At the ML-r2SCAN, from the Fermi surface level, Zr6Ti5AgC7 (I-4m2) shows an average plasma frequency ωp of 2.39 eV.
At the ML-r2SCAN+rVV10 with HSE06 band edges level, CdF2(110) on a CaGeN2(001) substrate, coincidence cell 2 shows a valence band lineup (CdF2 measured from CaGeN2) of -3.90 eV.
At the ML-DFT-r2SCAN level, the interchange of one Au atom and one Ti atom in Sc8TiAu2 (C2/m) (charge: 0) shows a close anti-site pair energy of 0.25 eV.
According to ML-DFT-r2SCAN, the (110) surface of Si3PH6 (I213) (from the bulk band edges) has a valence band maximum below the vacuum level of 6.61 eV.
At the ML-DFT-r2SCAN level, NaLaV2O6 (Fm-3m) shows a plasma energy of 2.92 eV.
At the ML-DFT-r2SCAN level, a neutral V(As) center in LiMgAs (P4/nmm) (μ_As at the As-rich limit) shows a defect formation enthalpy ΔHf of 4.13 eV.
At the ML-HSE06 + SOC level, Al0.375Ga0.625As0.625P0.375/GaAs0.5625P0.4375 on Ge(110) (remark: this method failed a lab check) shows a conduction band lineup (GaAs0.5625P0.4375 measured from Al0.375Ga0.625As0.625P0.375) of -0.15 eV.
According to ML-r2SCAN+rVV10 with HSE06 band edges, a Po(Te) center in Po2Te (C2) (remark: further charges may be stable) has a (-1/0) charge transition level above the VBM of 0.61 eV.
At the ML-DFT-r2SCAN level, RbLiBeF4 (P6_3) shows an effective mass of electrons of 0.62 m_e.
According to ML-DFT-r2SCAN, CaMgBe(SO4)F4(001) (Pmma) has a surface energy σ of 0.51 J/m².
According to ML-DFT-r2SCAN, non-crystalline Pb-Al-Ta-O-N (cation ratio Pb:Al:Ta = 55:28:17, N/(N+O) = 0.05) (remark: a learned potential made the glass) has a low-frequency dielectric constant of 17.4.
According to ML-DFT-r2SCAN, Th2Rh6C (P4/mmm) has a ΔHf of -0.65 eV atom⁻¹.